Neural-network predictions for possibly hypothetical materials.

ML-DFT-r2SCAN gives Ni3VS4 (nickel vanadium sulfide) (No. 215) a phonon-limited resistivity at 300 K of 71 μΩ cm. ML-r²SCAN with HSE06 band edges gives F_O in HfO2 (hafnium oxide) (No. 14) (Δμ at the growth limit of lowest defect ΔHf) (remark: further charges may be stable) a formation energy with Fermi level in mid gap of -1.58 eV. ML-r²SCAN with HSE06 band edges gives Ti on Zn's site in Hg2CdZnS4 (I-42m) (in the growth that favours it most) (remark: further charges may be stable) a formation energy with Fermi level in mid gap of 0.14 eV. ML-DFT-HSE06 predicts that the (110) surface of Ga8Si3GeSe4 (I-42d) (from the bulk band edges) has an ionization energy of 5.39 eV.